Estimated by a model fitted to DFT

compound  symmetry  system  method  remark  result
3C-SiC  F-43m  In occupying one Si site and the Pt_C substitutional defect side by side  ML-estimated HSE06  shallow levels aren't counted  transition level above valence band (+3/+1) 0.6 eV
zinc-blende ZnSe  -  1NN complex of the Zn monovacancy with a single Sb atom replacing Zn  ML-estimated HSE06  shallow levels aren't counted  ε(+1/-1) referenced to the valence band edge 0.38 eV
hexagonal GaN  -  Y occupying one Ga site adjacent to the Mg-on-Ga substitution  ML-estimated HSE06  shallow levels aren't counted  transition level above valence band (0/-1) 0.21 eV
α-Al2O3  -  1NN complex of one Ca atom in place of a host Al atom with one Nb atom in place of a host Al atom  ML-predicted HSE06  shallow levels aren't counted  thermodynamic charge transition level (0/-1) from the valence band 5.5 eV
Hf0.5Zr0.5O2 in hafnia's polar orthorhombic form, with Hf and Zr in alternate (001) planes  -  C on Zr's site next to Ti on Hf's site  ML-HSE06  shallow levels aren't counted  -3/-5 ionization level above the VBM 5.06 eV
monoclinic ZrO2  P21/c  complex of Sr in place of one Zr atom and a Ni interstitial  estimated HSE06  shallow levels aren't counted  thermodynamic charge transition level (+2/+1) from the valence band 0.72 eV
wurtzite AlN  -  As_N-P_N complex  ML-predicted HSE06  shallow levels aren't counted  thermodynamic +2/+1 level above the valence band 1.56 eV
c-BN  -  beryllium at a boron site paired with chlorine at a nitrogen site  ML-HSE06  shallow levels aren't counted  thermodynamic +1/-1 level above the valence band 5.61 eV
zinc-blende GaP  -  Li on Ga's site next to Sb on Ga's site  ML-predicted HSE06  shallow levels aren't counted  transition level above valence band (+1/0) 0.02 eV
HfO2  Pca21  nearest-neighbor pair of Y in place of one Hf atom and P at a Hf site  ML-predicted HSE06  shallow levels aren't counted  0/-2 charge-state transition energy above the VBM 4.4 eV
orthorhombic Si2N2O  -  As on Si's site next to W on Si's site  ML-estimated HSE06  shallow levels aren't counted  thermodynamic charge transition level (+2/+1) from the valence band 2.18 eV
rutile GeO2  -  nearest-neighbor pair of a S atom occupying an O site and a Mg_Ge substitution  surrogate HSE06  shallow levels aren't counted  location of ε(+5/+4) above the valence band edge 0.05 eV
beta-Si3N4  P63/m  complex of Fe substituting for Si and Sn at a Si site  ML-HSE06  shallow levels aren't counted  -1/-2 ionization level above the VBM 3.9 eV
rutile TiO2  -  Zr on Ti's site next to interstitial N  ML-estimated HSE06  shallow levels aren't counted  ε(+2/+1) − E_V 1.47 eV
zinc-blende AlAs  F-43m  Cl occupying one As site and the F_As substitutional defect side by side  ML-predicted HSE06  shallow levels aren't counted  position of the +4/+2 level above the VBM 0.18 eV
rhombohedral LaAlO3  R-3c  N_O substitution paired with Ti replacing an Al atom  ML-estimated HSE06  shallow levels aren't counted  energy of the +2/+1 transition above the valence band top 1.14 eV
zircon, ZrSiO4  -  single B atom replacing Si next to one P atom in place of a host Si atom  ML-predicted HSE06  shallow levels aren't counted  ε(+2/+1) referenced to the valence band edge 0.2 eV
bixbyite In2O3  Ia-3  complex of the La-on-In substitution and Zn substituting for In at nearest-neighbour separation  surrogate HSE06  shallow levels aren't counted  thermodynamic charge transition level (0/-1) from the valence band 1.05 eV
α-quartz SiO2  -  nearest-neighbor pair of scandium on the silicon site and substitutional iron on the silicon sublattice  surrogate HSE06  shallow levels aren't counted  0/-1 ionization level above the VBM 2.05 eV
rutile SnO2  -  Nb_Sn substitutional defect and substitutional Li on the Sn site on neighbouring sites  estimated HSE06  shallow levels aren't counted  +1/0 thermodynamic level (from VBM) 0.49 eV
cubic diamond (C)  -  1NN complex of Pt substituting for C with the Mg-on-C substitution  ML-predicted HSE06  shallow levels aren't counted  transition level above valence band (-1/-2) 4.87 eV
2H-MoS2  -  F atom at an interstitial site beside a Nb atom occupying a Mo site  ML-HSE06  shallow levels aren't counted  position of the -1/-2 level above the VBM 0.35 eV
InGaZnO4  P2/m  complex of Hf replacing a Zn atom and W in place of one In atom, an ordered alloy  surrogate HSE06  shallow levels aren't counted  ε(+3/+2) − E_V 2.89 eV
cuprite Cu2O  -  N on O's site next to interstitial Ni  ML-predicted HSE06  shallow levels aren't counted  transition level above valence band (0/-1) 1.59 eV